Neural-network predictions for known or invented materials.

We ran ML-r²SCAN on Al₅Cu₂Ca(100) surface (Immm) and found that its vacuum work function is 4.23 eV.
When F on O's site in ZnTiO3 (R3c) is calculated with ML-HSE (remark: further charges may be stable), the (+/0) donor level above the valence band is 3.73 eV.
When amorphous GeAsSbTe (atomic ratio Ge:As:Sb:Te = 19:32:42:7) is calculated with an ML model of a learned potential, the mass density (ρ) is 5.53 g/cm³.
When Cu₇La₂Ba₄O₁₅ (Cmmm) is calculated with ML-r²SCAN, the bulk modulus K is 120 GPa.